melt-quenched amorphous (SiO2)0.694(PbO)0.269(Al2O3)0.036 by ML-r2SCAN meta-GGA (remark: a learned potential made the glass) -> ε(0) 7.3
Bi15FeO64Rh16 (I-4m2) by ML-HSE06 hybrid DFT -> predicted energy gap 0.0 eV